Estimated by a model fitted to DFT

wurtzite BeO (P63mc), Ta on Be's site next to interstitial F / estimated hybrid DFT (HSE06) / pair binding energy for (Ta<sub>Be</sub>-F<sub>i</sub>)<sup>+1</sup> formed from Ta<sub>Be</sub><sup>+2</sup> + F<sub>i</sub><sup>-1</sup> (isolated defects minus complex): 2.33 eV